Predictions of a model fitted to DFT:

P63/m Si3N4 (0001)/Fm-3m GeTe (111) heterointerface
functional: ML-r2SCAN+rVV10 with HSE06 band edges
ΔEv (Si3N4 relative to GeTe): -1.83 eV

C2/c Lu2SiO5 (20-1)/P2/c MgWO4 (010) heterointerface
functional: ML-r2SCAN+rVV10 with HSE06 band edges
ΔEv (Lu2SiO5 relative to MgWO4): 0.65 eV

Pnma LaLuO3 (100)/P-43m Cu3TaTe4 (110) heterointerface
functional: ML-r2SCAN+rVV10 with HSE06 band edges
ΔEv (LaLuO3 relative to Cu3TaTe4): -2.07 eV

R-3m LiRhO2(0001) on F-43m ZnTe(110), fit 2
functional: ML-r2SCAN+rVV10 with HSE06 band edges
ΔEv (LiRhO2 relative to ZnTe): 0.59 eV

R-3m MgAl2Se4 (0001)/F-43m ThNiSn (100) heterointerface
functional: ML-r2SCAN+rVV10 with HSE06 band edges
ΔEv (MgAl2Se4 relative to ThNiSn): -1.53 eV

Cmc21 Ge2ON2 (100)/I4/mmm Sr2TiO4 (001) heterointerface
functional: ML-r2SCAN+rVV10 with HSE06 band edges
ΔEv (Ge2ON2 relative to Sr2TiO4): -1.36 eV

Fm-3m SrTe(100) on Fd-3m ZnGa2O4(100)
functional: ML-r2SCAN+rVV10 with HSE06 band edges
ΔEv (SrTe relative to ZnGa2O4): 3.18 eV

I4/mmm Sr3Ti2O7 (001)/Pm-3m BaSnO3 (110) heterointerface
functional: ML-r2SCAN+rVV10 with HSE06 band edges
ΔEv (Sr3Ti2O7 relative to BaSnO3): 1.66 eV

C2/m In2Si2O7 (110)/Pm-3m CsHgF3 (100) heterointerface
functional: ML-r2SCAN+rVV10 with HSE06 band edges
ΔEv (In2Si2O7 relative to CsHgF3): -0.56 eV

I41/amd ZrSiO4 (100)/P63/mmc WS2 (0001) heterointerface
functional: ML-r2SCAN+rVV10 with HSE06 band edges
ΔEv (ZrSiO4 relative to WS2): -3.54 eV

Pmmn CrSBr (001)/Fm-3m SnTe (111) heterointerface
functional: ML-r2SCAN+rVV10 with HSE06 band edges
ΔEv (CrSBr relative to SnTe): -1.76 eV

I222 Ag2BaSnSe4 (001)/R-3c Al2O3 (01-12) heterointerface, coincidence cell 2
functional: ML-r2SCAN+rVV10 with HSE06 band edges
ΔEv (Ag2BaSnSe4 relative to Al2O3): 3.77 eV

Fm-3m BaF2 (111)/C2/c Nb2O5 (100) heterointerface
functional: ML-r2SCAN+rVV10 with HSE06 band edges
ΔEv (BaF2 relative to Nb2O5): -1.91 eV

F-43m ZnSe (110)/P63cm YInO3 (10-10) heterointerface
functional: ML-r2SCAN+rVV10 with HSE06 band edges
ΔEv (ZnSe relative to YInO3): 1.72 eV

F-43m AlSb (111)B/C2/m Al2O3 (100) heterointerface
functional: ML-r2SCAN+rVV10 with HSE06 band edges
ΔEv (AlSb relative to Al2O3): 4.27 eV

Fm-3m NaCl (100)/Fm-3m HgTe (100) heterointerface
functional: ML-r2SCAN+rVV10 with HSE06 band edges
ΔEv (NaCl relative to HgTe): -2.83 eV